# Surrogate-model predictions for possibly hypothetical materials (not calculations)

ML-DFT (r2SCAN) run on B₁₀CdLa₂O₁₉ (space group C2), at 300 K finished: isotopically pure κ_ph = 5 W/(m K)
ML-DFT (r2SCAN) run on InO₃RbSr (space group P2₁3), at 300 K finished: isotopically pure κ_ph = 1.4 W/(m K)
ML-DFT (r2SCAN) run on Be₂S₄Si (space group P-42m) finished: Tr(κ_L)/3 of the isotopically pure material at 300 K (BTE, r2SCAN functional) = 37 W/(m K)
ML-r2SCAN+rVV10 run on SnSr₂ (space group Pnma) finished: Tr(κ_L)/3 of the isotopically pure material at 300 K (BTE, r2SCAN functional) = 1.1 W/(m K)
ML-r2SCAN+rVV10 run on Ca₄SnTe₅ (space group P4/nmm), at 300 K finished: isotopically pure κ_ph = 4 W/(m K)
ML-r2SCAN+rVV10 run on Gd₂GeTe₄ (space group C2/m) finished: Tr(κ_L)/3 of the isotopically pure material at 300 K (BTE, r2SCAN functional) = 0.8 W/(m K)
ML-DFT (r2SCAN) run on lapieite (CuNiS₃Sb) finished: Tr(κ_L)/3 of the isotopically pure material at 300 K (BTE, r2SCAN functional) = 2.8 W/(m K)
ML-r2SCAN+rVV10 run on RbS₂Y (space group R-3m), at 300 K finished: isotopically pure κ_ph = 5 W/(m K)
ML-DFT (r2SCAN) run on La3Y5TeO15 (space group P-1) finished: Tr(κ_L)/3 of the isotopically pure material at 300 K (BTE, r2SCAN functional) = 5 W/(m K)
ML-r2SCAN+rVV10 run on AlBiBSbSe6 (space group Cc), temperature: 300 finished: Tr(κ_L)/3 of the isotopically pure material at 300 K (BTE, r2SCAN functional) = 0.8 W/(m K)
ML-DFT (r2SCAN) run on Ag₂O₁₂SrTa₄ (space group P4/nbm), at 300 K finished: isotopically pure κ_ph = 2.4 W/(m K)
ML-r2SCAN+rVV10 run on Zr2Tl2Ge3S11 (space group Fmm2), temperature: 300 finished: Tr(κ_L)/3 of the isotopically pure material at 300 K (BTE, r2SCAN functional) = 0.5 W/(m K)
ML-DFT (r2SCAN) run on OTeZr (space group P4/nmm), at 300 K finished: isotopically pure κ_ph = 10 W/(m K)
ML-DFT (r2SCAN) run on C₂HfN₂Na₂ (space group Fm-3m), at 300 K finished: isotopically pure κ_ph = 6 W/(m K)
ML-r2SCAN+U run on Ba2MnSi2O7 (space group P-421m), at 300 K finished: isotopically pure κ_ph = 2.6 W/(m K)
ML-DFT (r2SCAN) run on Cu3HgZn2InSiTe8 (space group P-4), temperature: 300 finished: Tr(κ_L)/3 of the isotopically pure material at 300 K (BTE, r2SCAN functional) = 2.7 W/(m K)
ML-DFT (r2SCAN) run on In₄RaTe₇ (space group Pc), temperature: 300 finished: Tr(κ_L)/3 of the isotopically pure material at 300 K (BTE, r2SCAN functional) = 0.27 W/(m K)
ML-r2SCAN+rVV10 run on CoRhS₃ (space group R-3), temperature: 300 finished: Tr(κ_L)/3 of the isotopically pure material at 300 K (BTE, r2SCAN functional) = 24 W/(m K)
ML-DFT (r2SCAN) run on O₆SbSrV (space group P-31c), at 300 K finished: isotopically pure κ_ph = 4 W/(m K)
ML-DFT (r2SCAN) run on AcO₆TaTi (space group C2), at 300 K finished: isotopically pure κ_ph = 3.2 W/(m K)
ML-r2SCAN+rVV10 run on AsRb₂Tl (space group P2₁/m), at 300 K finished: isotopically pure κ_ph = 0.6 W/(m K)
ML-r2SCAN+rVV10 run on S₂Sc₂Se (space group Immm) finished: Tr(κ_L)/3 of the isotopically pure material at 300 K (BTE, r2SCAN functional) = 10 W/(m K)
ML-DFT (r2SCAN) run on BaO₆RhSi (space group P312) finished: Tr(κ_L)/3 of the isotopically pure material at 300 K (BTE, r2SCAN functional) = 6 W/(m K)
ML-DFT (r2SCAN) run on Sc3TiAlO8 (space group P-1) finished: Tr(κ_L)/3 of the isotopically pure material at 300 K (BTE, r2SCAN functional) = 8 W/(m K)
ML-DFT (r2SCAN) run on N₂O₁₃TiZr₃ (space group P2/c), at 300 K finished: isotopically pure κ_ph = 2.0 W/(m K)
ML-DFT (r2SCAN) run on GdLa₄O₇ (space group Cm) finished: Tr(κ_L)/3 of the isotopically pure material at 300 K (BTE, r2SCAN functional) = 4 W/(m K)
ML-DFT (r2SCAN) run on Nb₂O₆Ra (space group Pbam) finished: Tr(κ_L)/3 of the isotopically pure material at 300 K (BTE, r2SCAN functional) = 3 W/(m K)
ML-DFT (r2SCAN) run on K2CuNbS4 (space group Fd-3m), at 300 K finished: isotopically pure κ_ph = 0.7 W/(m K)
ML-DFT (r2SCAN) run on Cd₆LuNaSe₈ (space group Immm) finished: Tr(κ_L)/3 of the isotopically pure material at 300 K (BTE, r2SCAN functional) = 1.3 W/(m K)
ML-DFT (r2SCAN) run on BaS2 (space group I4/mcm) finished: Tr(κ_L)/3 of the isotopically pure material at 300 K (BTE, r2SCAN functional) = 3.1 W/(m K)
ML-DFT (r2SCAN) run on Br₆K₂O₁₈Zr (space group R-3), at 300 K finished: isotopically pure κ_ph = 0.8 W/(m K)
ML-DFT (r2SCAN) run on pyrochlore O₇Pt₂Y₂ finished: Tr(κ_L)/3 of the isotopically pure material at 300 K (BTE, r2SCAN functional) = 20 W/(m K)